ML estimates for real and hypothetical materials (not calculations).

ML-hybrid DFT (HSE06) run on Pb3(CO3)2 [R-3c] finished: estimated band-gap energy = 4.16 eV
ML-r2SCAN with HSE06 band edges run on RbAlSiO4 [Pna21], Mn(Al) (remark: further charges may be stable) finished: (0/-1) charge transition level above the VBM = 3.77 eV
ML-DFT (r2SCAN) run on BaSr2CdO4 [Cmcm] finished: K0 = 84 GPa
ML-r2SCAN with HSE06's shift run on a-Bi-La-Hf-Si-O (cation ratio Bi:La:Hf:Si = 54:41:3:2) (remark: a learned potential made the glass; this method failed a lab check) finished: estimated Tauc gap energy ET = 3.27 eV
ML-DFT (r2SCAN) run on (Yb,Lu)Ox-inserted amorphous SiO2/HfO2 (inserted cations: 75% Yb, 25% Lu) (remark: a learned potential made the glass; this method failed a lab check; the HfO2 is largely crystalline) finished: gate threshold voltage shift = -0.262 V
ML-r2SCAN with HSE06 band edges run on MgCdSi2P4 [I-4], H(i), under the most favorable growth conditions for the defect (remark: further charges may be stable) finished: formation energy ΔEf with the Fermi level at the center of the bandgap = 1.37 eV
ML-DFT (r2SCAN) run on a-Ta-Al-O (cation ratio Ta:Al = 53:47) (remark: a learned potential made the glass) finished: formation energy = -3.01 eV per atom
ML-r2SCAN, quasi-harmonic to first order run on strontium gold gallium selenide SrAuGaSe3 [P4cc] finished: r2SCAN-calculated average linear thermal expansivity at room temperature = 16.5 10⁻⁶/K
ML-DFT (r2SCAN) run on lanthanum copper germanide La2Cu3Ge5 [Ibam], (021) surface finished: WF = 3.92 eV
an ML model of a dielectric-dependent hybrid + spin-orbit coupling run on BaSnO3/LaGa0.25Y0.75O3 on Ba0.5Pb0.5TiO3(001) (remark: this method failed a lab check) finished: barrier height for electrons going from the first layer to the second layer = 3.60 eV
ML-hybrid DFT (HSE06) run on thallium iridium sulfide TlIrS2 [C2/c], (001) surface, from the bulk band edges finished: IP = 4.34 eV
ML-DFT (r2SCAN) run on uzonite (tetraarsenic pentasulfide) finished: conduction-band effective mass = 0.88 m₀
ML-DFT (r2SCAN) run on Sr2Pt4Si3Bi [P-4m2] finished: ωp = 4.52 eV
ML-DFT (r2SCAN) run on Ru3Ta gate electrode on ZrO2, with 2 interfacial O atoms per nm² (remark: a learned potential made the glass; this method failed a lab check) finished: effective workfunction Φ_eff = 4.32 eV
ML-DFT (r2SCAN) run on Ti2HfSn [P42/mmc], (112) surface finished: WF = 3.83 eV
ML-hybrid DFT (HSE06) run on Ca2Ta2O7 [C2/m], N on O's site (remark: further charges may be stable) finished: (0/-1) charge transition level above the VBM = 2.33 eV
ML-r2SCAN with HSE06's shift run on amorphous Si88La12 oxynitride with 21% N (remark: a learned potential made the glass; this method failed a lab check) finished: estimated Tauc gap energy ET = 5.54 eV
ML-DFT (r2SCAN) run on Fe8Ir [I4/mmm], (107) surface finished: WF = 4.51 eV
ML-DFT (r2SCAN) run on La2PtGe2 [P4/mbm], (111) surface finished: Ead of H using r²SCAN = -0.61 eV
ML-hybrid DFT (HSE06) run on yttrium cobalt tungsten oxide Y2CoWO6 [P21/c] finished: static k value = 19.8
ML-r2SCAN+D3 run on amorphous gallium-arsenic-antimony-selenium (23 at.% Ga, 12 at.% As, 4 at.% Sb and 61 at.% Se) (remark: a learned potential made the glass) finished: estimated band gap Eg excluding band-tail states = 1.55 eV
ML-r2SCAN+rVV10 run on Ru(10-10) covered by BaO(100), lattice match 3 (remark: this method failed a lab check) finished: work of separation = 1.59 J/m^2
ML-DFT (r2SCAN) run on Ca-Ni-Al compound Ca3Ni2Al [P4/mmm] finished: shear modulus = 24.9 GPa
ML-r2SCAN0 run on SrSi7P10 [P1] finished: static k value = 15.7
ML-DFT (r2SCAN) run on crystalline TaWN2 gate electrode on HfO2, with 4.5 interfacial O atoms per nm² (remark: a learned potential made the glass; this method failed a lab check) finished: effective workfunction Φ_eff = 4.66 eV
ML-r2SCAN with hybrid band edges run on Ti0.8Si0.2O1.2/1L-MoSe2 heterojunction (remark: a learned potential made the glass; this method failed a lab check) finished: barrier height for electrons going from the semiconductor to the insulator = 0.86 eV
ML-r2SCAN+rVV10 run on C8H6Br2O4 [P21/c] finished: estimated band-gap energy = 2.92 eV
ML-DFT (r2SCAN) run on Tb9Sc6Ge4Se11 [C2] finished: electron-phonon resistivity at 300 K = 29.9 micro-ohm cm
ML-r2SCAN+rVV10 run on C14H20BClFeOSn (010) [P-1] finished: IP = 4.81 eV
ML-r2SCAN+D3 run on amorphous Ge19Sb16Se44S21 (remark: a learned potential made the glass) finished: estimated band gap Eg excluding band-tail states = 1.90 eV
ML-DFT (r2SCAN) run on amorphous Ta47Ga34Ti19 oxide (remark: a learned potential made the glass) finished: zero-frequency dielectric constant = 16.3
ML-r2SCAN+rVV10 run on amorphous germanium-arsenic-tellurium-selenium (18 at.% Ge, 11 at.% As, 48 at.% Te and 23 at.% Se) (remark: a learned potential made the glass) finished: density ρ = 5.03 g/cm3